Machine-learning estimates, not calculations

| crystal | functional | remark | work of interfacial separation [J/m²] |
|---|---|---|---|
| Pm-3m PaIr3(100) on I4/mcm RbN3(112) | ML-predicted r2SCAN+rVV10 | this method failed a lab check: work of separation | 0.9 |
| Pm-3m HfRu(111) on P63/mmc Ti3AlC2(0001) | ML-predicted r2SCAN+rVV10 | - | 4.56 |
| film of Pd7Se4(010) [P21212] on CuMnAs(001) [P4/nmm] | ML-predicted r2SCAN+rVV10 | - | 2.66 |
| film of TbZn(110) [Pm-3m] on BaSnF6(01-12) [R-3] | ML-predicted r2SCAN+rVV10 | this method failed a lab check: work of separation | 2.51 |
| F-43m BeSe(110) on Pna21 MgSiN2(010) | ML-predicted r2SCAN+rVV10 | - | 0.87 |
| film of LuIr2(100) [Fd-3m] on Hf(0001) [P63/mmc] | ML-predicted r2SCAN+rVV10 | - | 4.76 |
| P4/mmm TiAl(101) on Pnma PtGe(001) | ML-predicted r2SCAN+rVV10 | - | 2.81 |
| film of Mo3B2(100) [P4/mbm] on HfRu(110) [Pm-3m] | ML-predicted r2SCAN+rVV10 | - | 4.8 |